Q: What does ML-r²SCAN give for RuPt on amorphous ZrO2 (remark: a learned potential made the glass; this method failed a lab check)?
A: The effective work function is 4.83 eV.